# Learned estimates of DFT results for real and hypothetical materials (not calculations)

With ML-r2SCAN+U, we obtain for monoclinic Sm2MnVO6(10-1) in P21/c, monoclinic a surface energy σ of 1.24 J/m².
Calculations on RhF3(10-14) on Bi2OS2(001) with ML-r2SCAN+rVV10 with HSE06 band edges yield a barrier height for holes going from RhF3 to Bi2OS2 of -1.00 eV.
With ML-r2SCAN meta-GGA, we obtain for orthorhombic Cu3Mo2B6(110) in Amm2, orthorhombic a work function of 4.92 eV.
Calculations on trigonal LaMgZn2Si2 in P-3m1, trigonal with ML-r2SCAN meta-GGA yield an ωp of 4.38 eV.
With ML-HSE06 hybrid DFT, we obtain for antisite Mg on the Hg sublattice (Mg_Hg) in orthorhombic ordered Mg0.75Hg0.25S in Pmn21, orthorhombic (remark: further charges may be stable) a (0/+1) charge transition level above the VBM of 0.03 eV.
Calculations on trigonal CsCuHfS3 in P31m, trigonal with ML-r2SCAN meta-GGA yield an estimated bandgap energy of 0.87 eV.
Calculations on the β-Al0.75In0.5Ga0.75O3–β-(In0.125Ga0.875)2O3 heterointerface on a (001) β-Al1.25In0.5Ga0.25O3 substrate with an ML model of a dielectric-dependent hybrid + spin-orbit coupling (remark: this method failed a lab check) yield a barrier height for electrons going from β-Al0.75In0.5Ga0.75O3 to β-In0.25Ga1.75O3 of -0.21 eV.
Calculations on the dilute limit of In doping in cubic Ta (tantalum) in Im-3m, cubic with ML-r2SCAN meta-GGA yield a dissolution energy from the elemental solute of 0.12 eV.